Estimates for ideal, clean interfaces

estimated r2SCAN+rVV10 predicts that fcc Cu (110) with an orthorhombic WP2 (010) overlayer has a work of interfacial separation of 2.2 J/m^2. estimated r2SCAN+rVV10 gives face-centered cubic Pb (110) with a cubic Laves phase NdMg2 (110) overlayer a work of interfacial separation of 1.6 J/m^2. estimated r2SCAN+rVV10 predicts that trigonal MgAl2C2 (0001) with a NaCl-type TbAs (100) overlayer (remark: this method failed a lab check: work of separation) has a work of interfacial separation of 1 J/m^2. estimated r2SCAN+rVV10 predicts that the Be (0001)/rock salt-structured HfN (110) interface (remark: this method has passed no lab check, and failed one on pairs that react) has a work of separation (WoS) of 2.9 J/m^2. estimated r2SCAN+rVV10 gives trigonal CaCd2P2 (0001) with a cubic CoSi2 (111) overlayer (remark: this method failed a lab check: work of separation) a work of interfacial separation of 1 J/m^2. estimated r2SCAN+rVV10 gives bct In (110) with an orthorhombic Nb5B6 (010) overlayer a work of interfacial separation of 3.2 J/m^2. estimated r2SCAN+rVV10 gives Mn5Si3-type Ti5Si3 (0001) with a D03 LaMg3 (100) overlayer a work of interfacial separation of 2.3 J/m^2. estimated r2SCAN+rVV10 gives cubic ZnS (110) with an orthorhombic SrH2 (001) overlayer a work of interfacial separation of 0.7 J/m^2. estimated r2SCAN+rVV10 predicts that tetragonal Ti5Se4 (110) with a hexagonal CrSb (10-10) overlayer has a work of interfacial separation of 0.8 J/m^2. estimated r2SCAN+rVV10 gives Fm-3m Al(110) on Fm-3m TiC(100) a work of interfacial separation of 2.2 J/m^2. estimated r2SCAN+rVV10 gives W5Si3-type V5Si3 (101) with a Cu3Au-type VIr3 (111) overlayer a work of interfacial separation of 5.2 J/m^2. estimated r2SCAN+rVV10 predicts that rhombohedral RbErO2 (0001) with a cubic NiAl (110) overlayer (remark: this method failed a lab check: work of separation) has a work of interfacial separation of 0.3 J/m^2. estimated r2SCAN+rVV10 predicts that the Cu (111)/Mo-ended A15-structured Mo3Si (110) interface (remark: this method has passed no lab check, and failed one on pairs that react) has a work of separation (WoS) of 4.1 J/m^2. estimated r2SCAN+rVV10 gives orthorhombic PrScO3 (100) with a full-Heusler Co2FeAl (110) overlayer (remark: this method failed a lab check: work of separation) a work of interfacial separation of 1.8 J/m^2. estimated r2SCAN+rVV10 predicts that hcp Er (0001) with a cubic LaZn (100) overlayer has a work of interfacial separation of 2.4 J/m^2. estimated r2SCAN+rVV10 gives the Ni (111)/SrO-ended cubic perovskite-structured SrTiO3 (001) interface (remark: this method failed a lab check: a work of adhesion's change between two substrates) a work of separation (WoS) of 1.1 J/m^2.